Estimates, from a fitted model

compound | ML-estimated θ_D [K]
CsGe2As2 is 195
AlPt2Hf is 231
MoVTaZr is 270
Co3LaB2 is 558
Eu2Pt2O7 is 367
GdH6Rh3 is 343
KSn2As1.75P0.25 is 205
GeOsAu is 247